Please note that all values here are machine-learned estimates of the indicated method's results, not actual calculations or measurements. Some random noise has been added.

Method: estimated r²SCAN; property: segregation energy (final minus initial energy as the dopant leaves the semiconductor interior for the best interface site); structure: one W atom in an interstitial position at the interface of TiC on Ge(111) (remark: an idealized interface); value: -3.8 eV.
For the dopant segregation energy (best interface site relative to the semiconductor interior, negative if the interface is preferred) for an extra Nb atom between lattice sites placed at the AuZn-on-Ge(001) interface (remark: an idealized interface), the estimated r²SCAN value is about -1.8 eV.
Turning to the Mo_i defect at the Ta5Sb4/Ge(111) interface (remark: an idealized interface), the estimated r²SCAN interface segregation energy (referenced to the dopant inside the semiconductor, negative if the best interface site attracts it) amounts to -2.86 eV.
The interface segregation energy obtained with estimated r²SCAN for the In_Si substitutional defect at the interface of Nb3Ge on Si(001) (remark: an idealized interface) is -1.2 eV.
System: B on the Si sublattice at the junction of BaGe6 (relaxed from COD 4341768) and Si(001) (remark: an idealized interface); functional: estimated r²SCAN; interfacial segregation energy (energy at the preferred interface site, taking the semiconductor interior as zero): -0.2 eV.
The estimated r²SCAN dopant segregation energy for the Sc2Pt/Si(111) heterointerface hosting a substitutional Te atom (remark: an idealized interface) is -1.3 eV.
For the dopant segregation energy (positive if the dopant prefers the semiconductor interior to every interface site) of an interstitial Zr atom located at the Ge(001)/amorphous Al0.8Y0.2O1.5 boundary (remark: an idealized interface; a learned potential made the glass), estimated r²SCAN yields -3.1 eV.
Property: minimum segregation energy (interface minus semiconductor interior, at the most favourable site); system: an interstitial F atom located at the Si(001)/CuTe boundary (remark: an idealized interface); estimated r²SCAN value: -1.1 eV.
The entry for the ZrSi/Ge(001) interface with an extra Zn atom between lattice sites (remark: an idealized interface) records the estimated r²SCAN segregation energy (final minus initial energy as the dopant leaves the semiconductor interior for the best interface site) as about -2.65 eV.
Estimated r²SCAN segregation energy (energy change on moving the dopant from inside the semiconductor to its most stable interface site) for a single Cl interstitial at the Be5Au/Si(001) interface (remark: an idealized interface): -4.06 eV.
Estimated r²SCAN | the Mn_i defect sitting between the TiAl film and the SiGe(110) surface (remark: an idealized interface) | interfacial segregation energy (energy at the preferred interface site, taking the semiconductor interior as zero) | -2.48 eV
With exchange and correlation described by estimated r²SCAN, the energy of segregation (dopant at the optimal interface site minus dopant in the semiconductor) for an extra Al atom between lattice sites at the V3Si/Si(110) interface (remark: an idealized interface) is -2.7 eV.
Next is Sb substituting for Si at the interface of Si(111) with an overlayer of Lu (remark: an idealized interface), where estimated r²SCAN puts the segregation energy per atom (most stable interface position minus a position inside the semiconductor) at -1.4 eV.
Estimated r²SCAN puts the segregation energy (minimum dopant energy over interface sites minus its energy within the semiconductor) for Cu at an interstitial site located at the Si(110)/Ti3Rh5 (relaxed from COD 1523696) boundary (remark: an idealized interface) at -1.6 eV.
For a system consisting of the Ti5Sn3/Si(001) heterointerface hosting an interstitial Hf atom (remark: an idealized interface), the estimated r²SCAN interface segregation energy (referenced to the dopant inside the semiconductor, negative if the best interface site attracts it) is -3.20 eV.
Estimated r²SCAN | the Cl_i defect at the interface between W (bcc) and Ge(110) (remark: an idealized interface) | segregation energy (minimum dopant energy over interface sites minus its energy within the semiconductor) | -3.4 eV
